Output of a DFT surrogate for real and hypothetical materials

crystal & symmetry & theory & estimated band gap E$_{g}$ [eV] \\
\hline
BaO$_{6}$TaV & P3 & ML-GW (G₀W₀@r2SCAN) & 4.80 \\
InPdSc & Pnna & ML-HSE06 hybrid DFT & 0.00 \\